Machine-learning estimates, not calculations

Within ML-predicted r2SCAN+rVV10, Li (100) on Pt (110) is found to have an ideal work of separation (W_sep) of 4.08 J m⁻².

In (110) on 1T'-MoTe2 (001) was studied in ML-predicted r2SCAN+rVV10, where its ideal work of separation (W_sep) equals 0.58 J m⁻².

Within ML-predicted r2SCAN+rVV10, Ni3C (10-14) on Pt5Se4 (001) is found to have an ideal work of separation (W_sep) of 2.87 J m⁻².

Fd-3m ZrW2(111) on P21/c MoO2(100) was studied in ML-predicted r2SCAN+rVV10, where its ideal work of separation (W_sep) equals 3.61 J m⁻².